Q: What does ML-r²SCAN with HSE06's shift give for a-(B₂O₃)₀.₅₂₇(HfO₂)₀.₄₇₃ (remark: a learned potential made the glass; this method failed a lab check)?
A: The predicted optical band gap Eg from the Tauc plot is 6.3 eV.